| formula | symmetry | case | method | ionization energy [eV] |
|---|---|---|---|---|
| Tl3AcSc2Se6 | C2/m | (30-1) surface | ML-r2SCAN+rVV10 | 4.6 |
| ZnAl2O4 | R32 | (02-21) surface | ML-r2SCAN meta-GGA | 6.2 |
| TiOSe | No. 198 | (201) surface plane | ML-r2SCAN meta-GGA | 6.3 |
| Li4HgCdSn2S8 | P-4 | (101) surface | ML-r2SCAN+rVV10 | 6.0 |
| KNaUSiO6 | P42/m | (101) surface | ML-r2SCAN meta-GGA | 5.4 |
| Ca₃O(OH)₄ | No. 62 | (101) surface plane | ML-r2SCAN meta-GGA | 4.8 |
| PtTi₂O₅ | No. 63 | (023) surface plane | ML-r2SCAN+U+rVV10 | 5.7 |
| InGeSbO₆ | No. 150 | (022̄1) surface plane | ML-r2SCAN meta-GGA | 7.2 |
| CdInAsS | Pmn21 | (010) surface | ML-r2SCAN meta-GGA | 5.3 |
| KBH₄ | No. 137 | (110) surface plane | ML-r2SCAN meta-GGA | 6.9 |
| GeS₄ | No. 5 | (100) surface plane | ML-r2SCAN+rVV10 | 6.1 |
| LiInSe₂ | No. 92 | (001) surface plane | ML-r2SCAN meta-GGA | 6.0 |
| CaZnSiO₄ | No. 8 | (111) surface plane | ML-r2SCAN meta-GGA | 5.8 |
| CPSOF₅ | No. 2 | (001) surface plane | ML-r2SCAN+rVV10 | 7.9 |
| HfSi₂O₆ | No. 15 | (221̄) surface plane | ML-r2SCAN meta-GGA | 7.7 |
| Sr₂SnO₄ | No. 55 | (201) surface plane | ML-r2SCAN meta-GGA | 4.4 |